FeGe4 in Immm was studied in ML-r²SCAN, where its figure of merit ρλ along the optimal transport axis equals 17.9 ×10⁻¹⁶ Ω m².